Estimated by a model fitted to DFT

A complex of substitutional W on the Sc site and Fe at an interstitial site in bixbyite scandium sesquioxide was studied in ML-predicted HSE06 hybrid DFT (remark: shallow levels aren't counted), where its (5+/4+) level relative to the valence band maximum equals 1.7 eV.

A complex of substitutional H on the Si site and a vacant Ge site in zinc-blende SiGe (ordered alloy phase) was studied in ML-predicted HSE06 hybrid DFT (remark: shallow levels aren't counted), where its (−/2−) level relative to the valence band maximum equals 0.6 eV.